Machine-learning estimates, not calculations

At the surrogate r2SCAN+rVV10 level, orthorhombic MoP2(010) deposited on hexagonal ZnO(10-10) (remark: this method failed a lab check: work of separation) shows a work of separation of 1.38 J/m². According to surrogate r2SCAN+rVV10, CsCl-type HoRh(110) deposited on cubic Rb2PtCl6(110) (remark: this method failed a lab check: work of separation) has a work of separation of 1.85 J/m². According to surrogate r2SCAN+rVV10, a Mg(0001)/CoSi(001) (FeSi type) stack (remark: this method has passed no lab check, and failed one on pairs that react) has a work of separation of 2.24 J/m². According to surrogate r2SCAN+rVV10, a K(110)/Sb2O3(100) (valentinite type) stack (remark: this method failed a lab check: a work of adhesion's change between two substrates) has a work of separation of 0.51 J/m².